Output of a DFT surrogate for real and hypothetical materials

ML-r2SCAN run on K4V2O7 [P-3m1, #164] finished: electronic permittivity by r2SCAN = 2.81
ML-r2SCAN and r2SCAN+rVV10 run on Cs3Mg2Cl7 [I4/mmm] finished: electronic permittivity = 2.73
ML-HSE06 run on InCl3 [R-3c, #167] finished: electronic permittivity = 3.36
ML-r2SCAN+U run on BiCuOS [P3_2, #145] finished: electronic permittivity = 9.6
ML-r2SCAN run on Li3SbS3 [R3c, #161] finished: electronic permittivity by r2SCAN = 5.11
ML-HSE06 run on K3NiH5 [Cmcm, #63] finished: electronic permittivity = 3.24
ML-HSE06 run on Na4Np2Pa2Si2S13 [P-1, #2] finished: electronic permittivity = 5.40
ML-r2SCAN run on Sc2(CO3)3 [R32, #155] finished: electronic permittivity = 2.91
ML-HSE06 run on ordered Cs0.5Na0.5Ge [P2_1/c, #14] finished: electronic permittivity = 7.15
ML-r2SCAN run on MgAl3HfN5 [P2_1, #4] finished: electronic permittivity by r2SCAN = 4.75
ML-r2SCAN and r2SCAN+rVV10 run on Rb2K2ZnBi2 [R-3m, #166] finished: electronic permittivity = 5.50
ML-HSE06, on the structure from r2SCAN+rVV10 run on BaNb2O6 [Pmc21] finished: electronic permittivity in HSE06 = 4.71
ML-r2SCAN run on Sr2Tl2O7 [Imma, #74] finished: electronic permittivity = 5.50
ML-HSEsol run on LiMgAlAs2 [P-4m2, #115] finished: electronic permittivity = 7.68
ML-r2SCAN run on LiIn4AlSe3Te5 [R3m, #160] finished: electronic permittivity by r2SCAN = 8.1
ML-r2SCAN run on ZrSiSnSe6 [P2/c, #13] finished: electronic permittivity by r2SCAN = 9.0
ML-r2SCAN run on As8O [Cm] finished: electronic permittivity = 9.9
ML-r2SCAN and HSE06 run on BeIr2Se4 [P212121] finished: electronic permittivity = 12.0
ML-HSEsol run on Be2SiGeB4P8 [I-4, #82] finished: electronic permittivity = 8.8
ML-HSE06 run on Na3Li3Al6PoTeSe13 [I-42m, #121] finished: electronic permittivity = 4.89
ML-HSE06 run on EuGa2Se4 [Cccm] finished: electronic permittivity = 5.90
ML-r2SCANh run on Dy12Si5S28 [P1, #1] finished: electronic permittivity = 6.30
ML-HSE06 run on SnTiF6 [C2/m, #12] finished: electronic permittivity = 2.79
ML-r2SCANh run on YIn(AcO3)2 [R-3] finished: electronic permittivity = 4.10
ML-r2SCAN run on HfZrRh2Bi2 [I222, #23] finished: electronic permittivity = 18.9
ML-HSE06, on the structure from r2SCAN+U run on MgNb2SnMoO10 [R-3, #148] finished: electronic permittivity = 5.00
ML-HSE06 run on CaMgSi [Pnma, #62] finished: electronic permittivity = 15.8
ML-r2SCAN run on TlFeO2 [I422, #97] finished: electronic permittivity = 6.21
ML-r2SCAN run on Zn3BeS4 [I-42m, #121] finished: electronic permittivity = 5.34
ML-PBE0 run on HfSnO4 [P6_422, #181] finished: electronic permittivity = 3.54
ML-HSE06 run on Al15C8SbS8 [C2, #5] finished: electronic permittivity = 6.63
ML-r2SCAN+U and HSE06 run on Li2CrVO4 [I-4m2] finished: electronic permittivity = 4.62